Learned estimates of DFT results for materials that may not exist (not calculations).

## MgTi12Nb2ZnSe12S12 (C2/c), (100) surface
ML-RPBE results
ΔE_ads(CO) at the RPBE level: -0.56 eV

## 1L-WSi₂N₄/PtTe interface
ML-r²SCAN+rVV10 results
work of adhesion W_adh for rigid separation: 0.30 J/m²

## rhombohedrally stacked bilayer WS₂
ML-r²SCAN+rVV10 results
remark: this method failed a lab check
work of separation W_sep: 0.344 J/m²

## Ta(110) on top of zircon-type HfSiO₄(101)
ML-r²SCAN+rVV10 results
remark: this method failed a lab check
W_sep: 1.91 J/m²

## MnSnVO₆ (P4₂nm, tetragonal)
ML-r²SCAN+U results
shear modulus G: 109 GPa

## copper tungstate (P2/c, monoclinic), temp. 300 K
ML-r²SCAN results
lattice thermal conductivity κ_pure of isotopically pure material: 6.9 W/m·K

## gallium phosphate (P3₁21, trigonal)
ML-r²SCAN results
average linear thermal expansion coefficient at room temperature: 8.3 ppm/°C

## alpha-lithium orthoborate, cobalt dopant on a lithium site (Co_{Li})
ML-DD-RSH-CAM results
remark: further charges may be stable
(+/0) donor level above the valence band: 6.61 eV

## ScZr₂N₃ (P6₃mc, hexagonal), (21-30) surface plane
ML-r²SCAN results
work function Φ: 2.83 eV

## Zr₇UInAu₇ (P4/nmm, tetragonal)
ML-r²SCAN results
bulk modulus B: 128 GPa

## ZnAl₂S₄(110) [Fd-3m] with a BaTiO₃(110) [P4mm] overlayer, fit 2
ML-r²SCAN+rVV10 with HSE06 band edges results
valence band offset (BaTiO₃ relative to ZnAl₂S₄): -1.05 eV

## Mn₂Pt₃S₆ (R-3m, rhombohedral)
ML-r²SCAN, from the Fermi surface results
average Drude plasma frequency: 2.22 eV